Estimates for ideal, clean interfaces

formula	method	remark	result
cubic CoGa(110)/hexagonal Sr(10-11) interface	ML-r2SCAN+rVV10	-	interface separation energy 2.05 J/m2
Pm-3m LuPd(110) on Pn-3m SiC2N4(110)	ML-r2SCAN+rVV10	this method failed a lab check: work of separation	interface separation energy 0.88 J/m2
cubic HoRh(111)/hexagonal Zr5Al3C(0001) interface	ML-r2SCAN+rVV10	-	interface separation energy 3.95 J/m2
I222 Ag2BaSnSe4(001) on Pnma MoO3(100)	ML-r2SCAN+rVV10	-	interface separation energy 0.31 J/m2
cubic YB6(110)/TiSi2(001) [Fddd] interface	ML-r2SCAN+rVV10	-	interface separation energy 2.74 J/m2
tetragonal Mg2NF(101)/tetragonal AgAlSe2(110) interface	ML-r2SCAN+rVV10	-	interface separation energy 1.4 J/m2
cubic NiSi2(111)/cubic Cr3Si(110) interface	ML-r2SCAN+rVV10	-	interface separation energy 4.67 J/m2
C2/m Ga2O3(100) on C2/c Li3TaO4(001)	ML-r2SCAN+rVV10	-	interface separation energy 1.81 J/m2
tetragonal MoSi2(110)/tetragonal LaCuOS(101) interface	ML-r2SCAN+rVV10	this method failed a lab check: work of separation	interface separation energy 1.42 J/m2
P-3m1 Sb2Te(0001) on P-3m1 ZrSe2(0001)	ML-r2SCAN+rVV10	this method failed a lab check: work of separation	interface separation energy 0.28 J/m2
Y(0001) on TiO2(101) (anatase type)	ML-r2SCAN+rVV10	this method failed a lab check: a work of adhesion's change between two substrates	work of interfacial separation per unit area 2.85 J/m2
Hf(0001) on α-MoB-type WB(112)	ML-r2SCAN+rVV10	this method has passed no lab check, and failed one on pairs that react	work of interfacial separation per unit area 4.76 J/m2
orthorhombic Nb2C(201)/orthorhombic MgSiN2(100) interface	ML-r2SCAN+rVV10	this method failed a lab check: work of separation	interface separation energy 2.65 J/m2
Im-3m W(111) on R-3m RbLuS2(10-14)	ML-r2SCAN+rVV10	this method failed a lab check: work of separation	interface separation energy 1.45 J/m2
CuZn(110) on Ta-ended Ta2AlC(0001) (211 MAX structure)	ML-r2SCAN+rVV10	this method has passed no lab check, and failed one on pairs that react	work of interfacial separation per unit area 3.95 J/m2
tetragonal IrO2(100)/tetragonal Mo2N(101) interface	ML-r2SCAN+rVV10	-	interface separation energy 5.51 J/m2